A machine-learned model estimated all of the following values to approximate the stated functional; they are not calculations or measurements. Some random noise has been added.

ML-estimated r2SCAN segregation energy per atom (most stable interface position minus a position inside the semiconductor) for one C atom in place of a host Si atom sitting between the Os film and the Si(001) surface (remark: an idealized interface): -0.9 eV.
Using ML-estimated r2SCAN, we find that the segregation energy (best interface site versus semiconductor bulk, negative values favour pile-up) for Ta (bcc) on Ge(001) with Zn at a site normally held by Ge at the interface (remark: an idealized interface) is -1.08 eV.
Going by ML-estimated r2SCAN, the segregation energy (dopant energy at the best interface site minus that inside the semiconductor) for Se at a site normally held by Si at the interface that Si(110) forms with TaB2 (AlB2 type) (remark: an idealized interface) should be -2.8 eV.
Property: segregation energy per atom (most stable interface position minus a position inside the semiconductor); system: the Cl interstitial sitting between the Hf3Si2 (U3Si2 type) film and the Si(001) surface (remark: an idealized interface); ML-estimated r2SCAN value: -3.0 eV.
For interstitial Au at the Ge(001) face beneath a layer of Pt (remark: an idealized interface), the best-site segregation energy (interface minus semiconductor interior) at the ML-estimated r2SCAN level of theory is -2.71 eV.
The interface segregation energy (referenced to the dopant inside the semiconductor, negative if the best interface site attracts it) that ML-estimated r2SCAN assigns to substitutional C on the Si site at the boundary between Si(111) and a film of Rh (remark: an idealized interface) is -0.5 eV.
The bulk-to-interface transfer energy (dopant energy at the best interface site minus that in the semiconductor) for Te occupying one Ge site in the interfacial region of amorphous Al2Si2O7/Ge(001) (remark: an idealized interface; a learned potential made the glass), according to ML-estimated r2SCAN, is -2.21 eV.
With ML-estimated r2SCAN, the interfacial segregation energy for substitutional Ga on the Ge site at the Ge(110) face beneath a layer of CaGe (CrB type) (remark: an idealized interface) is about 0.02 eV.
What does ML-estimated r2SCAN give for the interface segregation energy of the C_i defect sitting between the ScIr film and the Si(110) surface (remark: an idealized interface)? -1.6 eV.
Note on the amorphous Ti0.8Zr0.2O2/Ge(001) heterointerface hosting an extra Cu atom between lattice sites (remark: an idealized interface; a learned potential made the glass): minimum segregation energy (interface minus semiconductor interior, at the most favourable site) with ML-estimated r2SCAN is about -1.03 eV.
